TlScS₂(0001) [R-3m] with a magnesium silicon nitride (010) overlayer by ML-r²SCAN+rVV10 with HSE06 band edges => valence band discontinuity ΔEv (positive if higher in MgSiN₂) -2.4 eV
BaMg₂P₂(10-11) with a tellurium(10-10) overlayer by ML-r²SCAN+rVV10 with HSE06 band edges => valence band discontinuity ΔEv (positive if higher in Te) 0.4 eV
lanthanum lutetium oxide (001) with a Cu₂SiSe₃(010) overlayer by ML-r²SCAN+rVV10 with HSE06 band edges => valence band discontinuity ΔEv (positive if higher in Cu₂SiSe₃) 2.4 eV
Ca₄Bi₂O(001) with a Cu₂CdSnTe₄(001) overlayer by ML-r²SCAN+rVV10 with HSE06 band edges => valence band discontinuity ΔEv (positive if higher in Cu₂CdSnTe₄) -0.6 eV
Fm-3m CdF2(111) on P63/mmc YSF(0001) by ML-r²SCAN+rVV10 with HSE06 band edges => valence band discontinuity ΔEv (positive if higher in CdF₂) -3.1 eV
Cu₂SiS₃(010) with a calcium orthogermanate (010) overlayer by ML-r²SCAN+rVV10 with HSE06 band edges => valence band discontinuity ΔEv (positive if higher in Ca₂GeO₄) -2.9 eV
P4/nmm WO3(001) on Fddd Sc2Se3(001) by ML-r²SCAN+rVV10 with HSE06 band edges => valence band discontinuity ΔEv (positive if higher in WO₃) -2.5 eV
ScAlN₂(010) [wurtzite (10-10)] with a barium telluride (100) overlayer by ML-r²SCAN+rVV10 with HSE06 band edges => valence band discontinuity ΔEv (positive if higher in BaTe) 0.3 eV